{"formula": "radium mercury selenide RaHgSe2", "sg": "Pmc2_1, orthorhombic", "xc": "ML-r²SCAN and r²SCAN+rVV10", "clamped-ion polarisability [Å³ per formula unit]": 20.2}
{"formula": "lanthanum tungsten oxide La3WO7", "sg": "P2_12_12_1, orthorhombic", "xc": "ML-r²SCAN+U and HSE06", "clamped-ion polarisability [Å³ per formula unit]": 21.0}
{"formula": "As2PbSi3", "sg": "P1, triclinic", "xc": "ML-DFT (r2SCAN)", "clamped-ion polarisability [Å³ per formula unit]": 28.2}
{"formula": "Sc3BeCrS7", "sg": "P63", "xc": "ML-r²SCAN and HSE06", "clamped-ion polarisability [Å³ per formula unit]": 35.0}
{"formula": "magnesium zirconium copper fluoride Mg2Zr3CuF18", "sg": "R-3m, rhombohedral", "xc": "ML-hybrid DFT (HSE06)", "clamped-ion polarisability [Å³ per formula unit]": 21.7}
{"formula": "barium magnesium vanadium nitride BaMgV4N8", "sg": "P-1, triclinic", "xc": "ML-DFT (r2SCAN)", "clamped-ion polarisability [Å³ per formula unit]": 33.5}
{"formula": "sodium molybdenum oxide NaMoO4", "sg": "P2_1/c, monoclinic", "xc": "ML-PBEsol+U", "clamped-ion polarisability [Å³ per formula unit]": 9.2}
{"formula": "N2O12Pt6SrZn2", "sg": "P-3, trigonal", "xc": "ML-DFT (r2SCAN)", "clamped-ion polarisability [Å³ per formula unit]": 45.2}
{"formula": "Mn4BeAl2Sn2S12", "sg": "I41/a", "xc": "ML-hybrid DFT (HSE06)", "clamped-ion polarisability [Å³ per formula unit]": 58.3}
{"formula": "rubidium bismuth uranium selenide RbBiUSe3", "sg": "Cmcm, orthorhombic", "xc": "ML-hybrid DFT (HSE06)", "clamped-ion polarisability [Å³ per formula unit]": 30.0}
{"formula": "Ba4CaMgSb4", "sg": "Cmc21", "xc": "ML-hybrid DFT (HSE06)", "clamped-ion polarisability [Å³ per formula unit]": 62.0}
{"formula": "palladium titanium oxide PdTiO4", "sg": "Cc, monoclinic", "xc": "ML-hybrid DFT (HSE06)", "clamped-ion polarisability [Å³ per formula unit]": 11.0}